Machine-learning estimates, not calculations

Formula	Method	Remark	Work of separation [J/m²]
I4/mmm TiH2(101) on Pm-3m Ba3SnO(110)	surrogate r2SCAN+rVV10	-	0.72
hexagonal CuS(0001) on top of face-centered cubic Al(111)	surrogate r2SCAN+rVV10	-	1.62
orthorhombic PdGe(101) on top of hexagonal SrCuAs(0001)	surrogate r2SCAN+rVV10	this method failed a lab check: work of separation	1.18
P63/mmc V2AlC(0001) on P-3m1 HfSe2(0001)	surrogate r2SCAN+rVV10	this method failed a lab check: work of separation	1.68
Pm-3m TmMg(100) on Fm-3m LaMg3(111)	surrogate r2SCAN+rVV10	-	1.99
rhombohedral ScCl3(0001) on top of hexagonal GaN(0001)A	surrogate r2SCAN+rVV10	-	1.02
orthorhombic IrSi(101) on top of orthorhombic InBr(010)	surrogate r2SCAN+rVV10	this method failed a lab check: work of separation	0.9
Sr(001)/Ti-terminated 211 MAX-structured Ti2SnC(0001)	surrogate r2SCAN+rVV10	this method has passed no lab check, and failed one on pairs that react	1.61
CsCl-type ErMg(110) on top of monoclinic Ta6S(10-1)	surrogate r2SCAN+rVV10	-	2.8
orthorhombic Ag3Sn(100) on top of AlB2-type ThNi2(10-11)	surrogate r2SCAN+rVV10	-	2.17
orthorhombic ScAlN2(010) [wurtzite (10-10)] on top of cubic Rb2O(110)	surrogate r2SCAN+rVV10	-	1.73
tetragonal Y2BiO2(101) on top of tetragonal MoO2(100)	surrogate r2SCAN+rVV10	-	1.52
Fm-3m Co2FeSi(111) on Pnma Pt3Ge2(100)	surrogate r2SCAN+rVV10	-	4.23
Na(110)/molybdenum disilicide-structured MoSi2(110)	surrogate r2SCAN+rVV10	this method has passed no lab check, and failed one on pairs that react	1.2
Pm-3m MgAu(111) on Pm-3m ErMg(111)	surrogate r2SCAN+rVV10	-	2.7
tetragonal TmOI(001) on top of orthorhombic OsP2(101)	surrogate r2SCAN+rVV10	-	0.38